The numbers that follow are not calculations or measurements: all are machine-learned estimates of what the specified method would give. Some random noise has been added.

In estimated hybrid DFT (HSE06), the binding energy (positive = bound) for neutral defects associated with B_i–Co_i in zinc-blende SiGe (an ordered alloy) is 2.1 eV.
For Li_Ge–Cu_i in Ge, we find the estimated hybrid DFT (HSE06) binding energy Eb for neutral pair from neutral constituents (isolated defects minus complex) to be 1.6 eV.
We consider the (Cd_Ge + Ag_i) complex in Ge, for which the estimated hybrid DFT (HSE06) binding energy of the complex (neutral defects, positive means attraction) is 1.4 eV.
With estimated hybrid DFT (HSE06), the interstitial detachment energy (cost of moving the added interstitial far from the cluster, all species neutral) for one sulfur atom in an interstitial position trapped by a vacancy with one In on neighbouring lattice sites in diamond cubic elemental silicon (Fd-3m, #227) is 4.6 eV.
In estimated hybrid DFT (HSE06), the binding energy (positive if they attract) (between neutral defects) associated with Br on Si's site next to Ni on Ge's site in zinc-blende SiGe (F-43m, an ordered alloy) is about 1.9 eV.
Within the estimated hybrid DFT (HSE06) approximation, the association energy for neutral pair from neutral constituents (positive = bound) for a S–B defect pair (S(Si)–B(Si)) in diamond cubic silicon (No. 227) takes the value 1.6 eV.
Modelling the V_Ge–Ta_Si center in zinc-blende SiGe (alloy in an ordered configuration) with estimated hybrid DFT (HSE06), one finds that the binding energy Eb for neutral defects (> 0 is attractive) is about 2.4 eV.
Estimated hybrid DFT (HSE06) puts the binding energy Eb for neutral pair from neutral constituents (energy cost of separating the pair) for a Ta–Pt defect pair (Ta_i–Pt_i) in zinc-blende Si0.5Ge0.5 (F-43m, No. 216, chemically ordered alloy) at 1.1 eV.
Using estimated hybrid DFT (HSE06), we find that the pairing energy (positive if bound) for neutral pair from neutral constituents for a substitutional O atom complexed with a substitutional Br atom (OSi–BrSi) in diamond cubic Si is 2.7 eV.
If estimated hybrid DFT (HSE06) is used for a dopant-vacancy complex of composition Sb2V in silicon-I, the resulting total complex binding energy (summed formation energies of the neutral constituents minus that of the neutral cluster) is 3.06 eV.
Within estimated hybrid DFT (HSE06), the binding energy (positive if they attract) (between neutral defects) for a vacancy on the silicon sublattice complexed with silver in an interstitial position in zinc-blende Si0.5Ge0.5 (an ordered alloy) comes to 3.2 eV.
This section concerns a magnesium–silver defect pair (Mg_Ge–Ag_Si) in zinc-blende SiGe (an ordered alloy), whose pair binding energy (positive if bound) for neutral defects in estimated hybrid DFT (HSE06) is 1.45 eV.
Turning to Bi on Si's site next to Sb on Ge's site in zinc-blende SiGe (F-43m, an ordered alloy), the estimated hybrid DFT (HSE06) complex binding energy (neutral pair from neutral constituents, energy cost of separating the pair) amounts to -0.1 eV.
The estimated hybrid DFT (HSE06) result for the incremental interstitial binding energy of the complex formed when interstitial sulfur joins a cluster of three Sb substituted next to a vacancy in germanium (Ge) (remark: all defects neutral) is 1.7 eV.
If estimated hybrid DFT (HSE06) is used for Mg on Si's site next to S on Si's site in zinc-blende SiGe (F-43m, an ordered alloy), the resulting binding energy (positive if they attract) (between neutral defects) is 1.80 eV.
With estimated hybrid DFT (HSE06), the E$_{bind}$ (positive if bound) for neutral pair from neutral constituents for $\mathrm{Nb_{Si}}$–$\mathrm{Re_{Si}}$ in Si-I is 2.4 eV.
The estimated hybrid DFT (HSE06) neutral-interstitial binding energy for the defect in diamond-cubic Ge (Fd-3m) made by adding aluminum at an interstitial site to a complex of one vacancy and two Si on adjoining lattice sites is 5.7 eV.
The estimated hybrid DFT (HSE06) result for the binding energy (positive if they attract) (between neutral defects) of interstitial N next to interstitial Ta in diamond-cubic Ge (Fd-3m) is 2.84 eV.
